## CdHgSe2 (P-4m2)
ML-r2SCAN+rVV10 results
effective mass of a hole (m*<sub>h</sub>): 0.65 m0